Surrogate-model predictions

surrogate r2SCAN gives interstitial Sr in the +2 charge state in HfSiO4 (zircon-type) a kinetic barrier to long-range diffusion of 0.49 eV.

ML-estimated HSE06 predicts that a complex of substitutional aluminum on the tungsten sublattice and substitutional gallium on the tungsten sublattice in 2H-WSe2 (space group P63/mmc) has an energy lowering upon pairing, Al_W(-1) + Ga_W(-1) → Al_W–Ga_W(-2) of 0.18 eV.

estimated HSE06 predicts that Pt atom at an interstitial site in the +2 charge state in CaF2 (fluorite-type) has a migration enthalpy of 2.12 eV.

surrogate HSE06 gives a complex of a Co interstitial and a Li interstitial in silicon (remark: shallow levels aren't counted) a transition level above valence band (+1/0) of 1 eV.

ML-predicted HSE06 predicts that a complex of substitutional C on the Ga sublattice and Si substituting for Ga in zinc-blende GaAs has a neutral complex dissociation energy of 0.53 eV.

ML-predicted HSE06 gives the nearest-neighbour configuration of one Li atom in place of a host Hf atom and a single C atom replacing O in monoclinic HfO2 a pair binding energy (C_O(-2) + Li_Hf(-3) → C_O–Li_Hf(-5)) of -1.92 eV.

ML-predicted HSE06 gives phosphorus substituting for zinc next to interstitial sodium in wurtzite ZnO (remark: shallow levels aren't counted) a +4/+2 thermodynamic level (from VBM) of 1.3 eV.

ML-predicted HSE06 gives interstitial copper beside a C_Al substitution in alpha-Al2O3 (space group R-3c) a binding energy (positive if they attract) (C_Al(0) + Cu_i(+1) → C_Al–Cu_i(+1)) of 1.94 eV.

surrogate HSE06 predicts that Te on N's site next to a vacancy of N in wurtzite GaN (space group P63mc) (remark: shallow levels aren't counted) has a E(+1/0) − E_VBM of 2.49 eV.

ML-HSE06 predicts that Li on Si's site next to interstitial H in sinoite (Si2N2O) has a binding energy (positive if they attract) (Li_Si(-1) + H_i(+1) → Li_Si–H_i(0)) of 2.38 eV.

estimated HSE06 predicts that the C_N-Ni_i complex in wurtzite AlN has a fixed-charge binding energy for C_N(0) + Ni_i(+2) → C_N–Ni_i(+2) of 1.03 eV.

surrogate HSE06 gives the nearest-neighbour pair of a single Mg atom replacing Zn and one H atom in an interstitial position in zinc-blende ZnS a binding energy (attraction positive) for Mg_Zn(0) + H_i(-1) → Mg_Zn–H_i(-1) of 0.26 eV.

ML-estimated HSE06 gives Sr on the B sublattice as a nearest neighbour of a single Ni interstitial in BN (space group F-43m) a fixed-charge binding energy (q = 0) of 1.8 eV.

surrogate HSE06 predicts that a single Sr atom replacing Ga immediately neighbouring Ga at an interstitial site in beta-Ga2O3 has a complex binding energy for total charge +2 of 1.67 eV.

estimated HSE06 predicts that Na on La's site next to Y on La's site in rhombohedral LaAlO3 (space group R-3c) has a binding energy (positive if they attract) (Fermi level at the valence band's top) of 0.15 eV.

surrogate HSE06 predicts that B on W's site next to Nb on W's site in tungstenite (WS2) (space group P63/mmc) has a binding energy of the -2 complex of -0.41 eV.